Estimated by a model fitted to DFT

Crystal, Symmetry, System, Method, Result
HfO2, Pca21, interstitial Be next to interstitial O, ML-hybrid DFT (HSE06), Eb (positive = bound) for Beᵢ⁺² + Oᵢ⁰ ⇌ (Beᵢ–Oᵢ)⁺² 0.18 eV
3C-SiC, -, "Nᵢ diffusion, 1- charge state", surrogate hybrid DFT (HSE06), migration barrier 2.45 eV